In place of calculations or measurements, all entries below give a machine-learned model's estimate of what the named method would yield. Some random noise has been added.

When B-terminated HfB$_{2}$(0001) covered first with Cl at a coverage of 1/3 ML and then with Ag(111) (remark: this method has passed no lab check, and failed one on pairs that react) is treated with ML-estimated r2SCAN+rVV10, the interfacial work of separation is 0.9 J/m^2.
Property: separation energy per unit area (after relaxation, impurity kept on the side that minimizes the energy); system: the Au(001)/IrO$_{2}$(100) junction incorporating an amount of O equivalent to 0.80 ML (remark: not checked against measurements); ML-estimated r2SCAN value: about 1.41 J/m^2.
The value we adopt for the ML-estimated r2SCAN relaxed separation work of the Co(0001)/LiF(001) interface with Cr at 7.9 atoms per nm² (remark: not checked against measurements) is about 0.88 J/m^2.
For a vacancy of O next to P on O's site in cubic Sc2O3 (Ia-3), the binding energy Eb (neutral defects, positive means attraction) expected from ML-estimated HSE06 is about 4.2 eV.
Entry for a Ge-site vacancy neighboring Cr at the Si position in zinc-blende Si0.5Ge0.5 (F-43m, cubic, ordered alloy phase): ML-estimated HSE06 pair binding energy (positive if bound) for neutral defects = about 1.5 eV.
Note that the ML-estimated r2SCAN impurity-modified work of separation for Ag(111) on LaInO$_{3}$(010) with 1/3 ML of C between them (remark: not checked against measurements) is 0.04 J/m^2.
The pairing energy for neutral defects (> 0 is attractive) obtained with ML-estimated HSE06 for a Hf_i-Zr_i pair in zinc-blende Si0.5Ge0.5 (long-range-ordered alloy) is 1.7 eV.
